Surrogate-model predictions for real and hypothetical materials (not calculations).

[ML-hybrid DFT (HSE06)] ordered RaYbAtBr0.875Cl0.125 [Amm2]: estimated band gap = 1.2 eV
[ML-DFT (r2SCAN)] BaPt2As [I-42d]: phonon-limited resistivity at 300 K = 125 μΩ cm
[ML-r2SCAN+rVV10] Cu2MgGeTe4 [I-4], (110)-oriented surface: surface energy = 0.6 J/m2
[ML-r2SCAN+rVV10 with HSE06 band edges] Pt (111) deposited on CuAlO2 (01−12) (delafossite structure): electron barrier = 2.2 eV